Machine-learning estimates, not calculations

With ML-r2SCAN+rVV10, we obtain for Ir(111)/TaSi2(11−21) (remark: this method has passed no lab check, and failed one on pairs that react) an interface separation energy of 5.03 J m-2.
With ML-r2SCAN+rVV10, we obtain for a film of FeP2(010) [Pnnm] on Ca2Sn(001) [Pnma] a work of separation per unit area of 1.48 J m-2.
With ML-r2SCAN+rVV10, we obtain for Cmcm HfGe2(010) on Cmcm BaPd(111) a work of separation per unit area of 1.86 J m-2.
With ML-r2SCAN+rVV10, we obtain for a film of GdScO3(100) [Pnma] on GaP(110) [F-43m] a work of separation per unit area of 1.43 J m-2.
With ML-r2SCAN+rVV10, we obtain for a film of Cu(100) [Fm-3m] on ZrS2(0001) [P-3m1] (remark: this method failed a lab check: work of separation) a work of separation per unit area of 1.2 J m-2.
Calculations on a film of Hf(0001) [P63/mmc] on Pd2Si(0001) [P-62m] with ML-r2SCAN+rVV10 yield a work of separation per unit area of 4.37 J m-2.
Calculations on R-3m PtTe(0001) on P-3m1 Mg3Sb2(0001) with ML-r2SCAN+rVV10 (remark: this method failed a lab check: work of separation) yield a work of separation per unit area of 0.69 J m-2.
Calculations on a film of Mg(10-10) [P63/mmc] on Ti2InN(0001) [P63/mmc] with ML-r2SCAN+rVV10 yield a work of separation per unit area of 3.01 J m-2.
With ML-r2SCAN+rVV10, we obtain for Cmcm NiB(010) on P4/mmm NbIr(110) a work of separation per unit area of 4.31 J m-2.
With ML-r2SCAN+rVV10, we obtain for P6422 TaSi2(10-11) on I4/mmm Hf3Te2(001) a work of separation per unit area of 0.7 J m-2.
Calculations on Fm-3m ScS(100) on P-31m BaSb2O6(10-12) with ML-r2SCAN+rVV10 (remark: this method failed a lab check: work of separation) yield a work of separation per unit area of 2.16 J m-2.
Calculations on a film of W2C(101) [Pbcn] on YZn(100) [Pm-3m] with ML-r2SCAN+rVV10 yield a work of separation per unit area of 3.96 J m-2.
Calculations on a film of HfO2(11-1) [P21/c] on BiPO4(10-10) [P3121] with ML-r2SCAN+rVV10 yield a work of separation per unit area of 1.5 J m-2.
With ML-r2SCAN+rVV10, we obtain for Na(110)/MgB-terminated MgB2(10−14) (remark: this method has passed no lab check, and failed one on pairs that react) an interface separation energy of 1.06 J m-2.
With ML-r2SCAN+rVV10, we obtain for a film of Mo(111) [Im-3m] on LaRh2(100) [Fd-3m] a work of separation per unit area of 3.93 J m-2.
Calculations on a film of Nb2B3(010) [Cmcm] on Mg(10-11) [P63/mmc] with ML-r2SCAN+rVV10 yield a work of separation per unit area of 2.72 J m-2.
Calculations on CuAu(101)/HfC(110) with ML-r2SCAN+rVV10 (remark: this method has passed no lab check, and failed one on pairs that react) yield an interface separation energy of 3.64 J m-2.
Calculations on a film of BaSiN2(010) [Cmce] on Cu3NbSe4(110) [P-43m] with ML-r2SCAN+rVV10 yield a work of separation per unit area of 0.99 J m-2.
With ML-r2SCAN+rVV10, we obtain for a film of Pt2Si(100) [I4/mmm] on MnPt(110) [P4/mmm] a work of separation per unit area of 3.36 J m-2.
Calculations on a film of SrSn2As2(0001) [R-3m] on Bi2Se3(0001) [R-3m] with ML-r2SCAN+rVV10 (remark: this method failed a lab check: work of separation) yield a work of separation per unit area of 0.42 J m-2.
With ML-r2SCAN+rVV10, we obtain for a film of TbHg(110) [Pm-3m] on Pd3S(111) [Cmcm] a work of separation per unit area of 3.14 J m-2.
With ML-r2SCAN+rVV10, we obtain for a film of CaZrO3(100) [Pnma] on YScO3(001) [Pnma] a work of separation per unit area of 3.16 J m-2.
With ML-r2SCAN+rVV10, we obtain for a film of Th2N2Te(101) [I4/mmm] on La2O3(0001) [P-3m1] a work of separation per unit area of 0.94 J m-2.
With ML-r2SCAN+rVV10, we obtain for a film of Ir2P(110) [Fm-3m] on MnSe(100) [Fm-3m] (remark: this method failed a lab check: work of separation) a work of separation per unit area of 1.63 J m-2.
With ML-r2SCAN+rVV10, we obtain for a film of HfB2(11-20) [P6/mmm] on Ti9Se2(010) [Pbam] a work of separation per unit area of 2.97 J m-2.
Calculations on a film of Ta3B2(100) [P4/mbm] on TiSe(10-10) [P63/mmc] with ML-r2SCAN+rVV10 yield a work of separation per unit area of 2.34 J m-2.
With ML-r2SCAN+rVV10, we obtain for a film of Zr3AlN(010) [Cmcm] on PtSe2(0001) [P-3m1] a work of separation per unit area of 2.74 J m-2.
With ML-r2SCAN+rVV10, we obtain for a film of Ti(10-10) [P63/mmc] on HoTe(100) [Fm-3m] a work of separation per unit area of 2.19 J m-2.
Calculations on P63/mmc Ti3Al(0001) on Fm-3m Ir(111) with ML-r2SCAN+rVV10 yield a work of separation per unit area of 6.06 J m-2.
With ML-r2SCAN+rVV10, we obtain for a film of Ti3Al(0001) [P63/mmc] on LaPd3(111) [Pm-3m] a work of separation per unit area of 3.38 J m-2.
With ML-r2SCAN+rVV10, we obtain for a film of CuGaS2(110) [I-42d] on Sr3BiN(110) [Pm-3m] a work of separation per unit area of 1.27 J m-2.
With ML-r2SCAN+rVV10, we obtain for F-43m GaP(111)B on F-43m AlAs(111)B a work of separation per unit area of 1.74 J m-2.